Approximate values from a learned model for known or invented materials (not calculations):

B dissolved in Mo at 700 K was studied in ML-DFT (r2SCAN), where its free energy of segregation to grain boundaries equals -2.93 eV.